* LiYSb2 (space group I-42d): ML-HSE06+D3 (remark: without LO-TO splitting) top zone-centre optical mode 297 1/cm